| formula | space group | method | remark | result |
|---|---|---|---|---|
| Ta0.69Hf0.31O2.345 glass | - | ML-r2SCAN with HSE06's shift | a learned potential made the glass; this method failed a lab check | predicted Tauc gap 4.75 eV |
| Ta3Tb2 | P4/mbm, no. 127 | ML-r2SCAN meta-GGA | - | mean linear thermal expansion at 300 K 7.5 ppm/K |
| CsKIn2I8 | R-3 | ML-r2SCAN+rVV10 | - | hole mass 3.9 m_e |
| Ga6PdRuV8 | Fm-3m, no. 225 | ML-r2SCAN meta-GGA | - | formation energy -0.31 eV per atom |